Calculated results with some random noise added

At the approximate DFT-HSE06 level, F on O's site next to S on O's site in monoclinic HfO2 [P21/c] (remark: a level of F_O–S_O may be missing) shows a binding energy (positive if they attract) (F_O(+1) + S_O(0) → F_O–S_O(+1)) of 0.27 eV.

According to approximate DFT-HSE06, a pair made of a boron atom occupying a gallium lattice site and a carbon atom occupying a nitrogen lattice site in GaN has a binding energy (positive if they attract) (B_Ga(0) + C_N(-1) → B_Ga–C_N(-1)) of 0.07 eV.

According to approximate DFT-HSE06, a pair made of a lithium atom occupying a gallium lattice site and hydrogen in an interstitial position in β-Ga2O3 (remark: the host may rearrange around Li_Ga–H_i(+2)) has a binding energy (positive if they attract) (Li_Ga(+1) + H_i(+1) → Li_Ga–H_i(+2)) of 0.71 eV.

At the approximate DFT-HSE06 level, Al on Si's site next to interstitial H in 4H-SiC [P63mc] shows a binding energy (positive if they attract) (Al_Si(-1) + H_i(+1) → Al_Si–H_i(0)) of 1.18 eV.